Estimated by a model fitted to DFT

{"compound": "cubic BN(110)/tetragonal BaS3(101)", "method": "ML-r2SCAN+rVV10", "work of separation [J/m²]": 0.59}
{"compound": "cubic AuZn(110)/tetragonal Zr2Si(211)", "method": "ML-r2SCAN+rVV10", "work of separation [J/m²]": 3.11}
{"compound": "monoclinic Pt6Si5(001)/monoclinic Ir4Si5(100)", "method": "ML-r2SCAN+rVV10", "work of separation [J/m²]": 3.54}
{"compound": "cubic LaNi2(110)/SnSe(100) [Pnma]", "method": "ML-r2SCAN+rVV10", "remark": "this method failed a lab check: work of separation", "work of separation [J/m²]": 1.61}
{"compound": "Fm-3m Ag(110) on Pnma Ni2Si(001)", "method": "ML-r2SCAN+rVV10", "work of separation [J/m²]": 2.61}
{"compound": "Pmmn RuB2(100) on Cmce Ga(111)", "method": "ML-r2SCAN+rVV10", "work of separation [J/m²]": 2.47}
{"compound": "hexagonal MoTe2(0001)/hexagonal AlN(0001)B", "method": "ML-r2SCAN+rVV10", "work of separation [J/m²]": 0.54}
{"compound": "Ir(001)/BaO(110)", "method": "ML-r2SCAN+rVV10", "remark": "this method failed a lab check: a work of adhesion's change between two substrates", "work of separation [J/m²]": 1.62}
{"compound": "I4/mcm TiSb2(101) on P4/mmm CuAu(101)", "method": "ML-r2SCAN+rVV10", "work of separation [J/m²]": 1.87}
{"compound": "cubic LaCd(100)/cubic SrHg(100)", "method": "ML-r2SCAN+rVV10", "work of separation [J/m²]": 2.1}
{"compound": "hexagonal TaSi2(0001)/monoclinic Bi2Se3O10(100)", "method": "ML-r2SCAN+rVV10", "remark": "this method failed a lab check: work of separation", "work of separation [J/m²]": 2.36}
{"compound": "tetragonal CuAl2(101)/orthorhombic Sr2Nb2O7(010)", "method": "ML-r2SCAN+rVV10", "remark": "this method failed a lab check: work of separation", "work of separation [J/m²]": 1.39}
{"compound": "cubic Ta(110)/orthorhombic SrHfO3(010)", "method": "ML-r2SCAN+rVV10", "remark": "this method failed a lab check: work of separation", "work of separation [J/m²]": 1.84}
{"compound": "tetragonal BaTe2(100)/cubic PbTe(100)", "method": "ML-r2SCAN+rVV10", "work of separation [J/m²]": 0.46}
{"compound": "orthorhombic FeB(001)/cubic InAs(110)", "method": "ML-r2SCAN+rVV10", "remark": "this method failed a lab check: work of separation", "work of separation [J/m²]": 1.47}
{"compound": "orthorhombic Bi2TeO5(100)/orthorhombic NdScO3(100)", "method": "ML-r2SCAN+rVV10", "work of separation [J/m²]": 1.18}
{"compound": "tetragonal Hf2Ge(211)/cubic LaMg2(110)", "method": "ML-r2SCAN+rVV10", "work of separation [J/m²]": 2.21}
{"compound": "cubic Cu(100)/rhombohedral RbPrSe2(10-14)", "method": "ML-r2SCAN+rVV10", "remark": "this method failed a lab check: work of separation", "work of separation [J/m²]": 1}
{"compound": "cubic Co2FeAl(100)/orthorhombic V2B3(010)", "method": "ML-r2SCAN+rVV10", "work of separation [J/m²]": 4.79}
{"compound": "monoclinic Ir4Si5(001)/cubic ThN(100)", "method": "ML-r2SCAN+rVV10", "work of separation [J/m²]": 2.67}
{"compound": "cubic YbPd(110)/tetragonal TaP(101)", "method": "ML-r2SCAN+rVV10", "work of separation [J/m²]": 2.56}
{"compound": "cubic ScRh3(110)/cubic PrHg(110)", "method": "ML-r2SCAN+rVV10", "work of separation [J/m²]": 3.83}
{"compound": "cubic Nb3Ge(110)/hexagonal CdSe(11-20)", "method": "ML-r2SCAN+rVV10", "remark": "this method failed a lab check: work of separation", "work of separation [J/m²]": 2.02}
{"compound": "Fm-3m Ir(110) on Pbam Bi2Al4O9(100)", "method": "ML-r2SCAN+rVV10", "remark": "this method failed a lab check: work of separation", "work of separation [J/m²]": 0.75}
{"compound": "Pnma Pd3B(010) on Fd-3m LaPt2(111)", "method": "ML-r2SCAN+rVV10", "work of separation [J/m²]": 3.44}
{"compound": "tetragonal VNi3(101)/tetragonal Co2B(101)", "method": "ML-r2SCAN+rVV10", "work of separation [J/m²]": 5.49}
{"compound": "I41/amd HfSiO4(101) on P42/mnm MgH2(110)", "method": "ML-r2SCAN+rVV10", "work of separation [J/m²]": 1.21}
{"compound": "R-3m La2GeI2(0001) on Fm-3m LiBr(110)", "method": "ML-r2SCAN+rVV10", "work of separation [J/m²]": 0.2}
{"compound": "monoclinic LuTaO4(010)/monoclinic Zn2V2O7(110)", "method": "ML-r2SCAN+rVV10", "work of separation [J/m²]": 1.61}
{"compound": "R-3m HgIn(01-12) on P63/mmc NiAs(10-11)", "method": "ML-r2SCAN+rVV10", "work of separation [J/m²]": 1.74}
{"compound": "rhombohedral Sb(01-15)/trigonal Sm2O2S(0001)", "method": "ML-r2SCAN+rVV10", "remark": "this method failed a lab check: work of separation", "work of separation [J/m²]": 0.3}
{"compound": "cubic Pb(111)/tetragonal Sn(100)", "method": "ML-r2SCAN+rVV10", "work of separation [J/m²]": 0.97}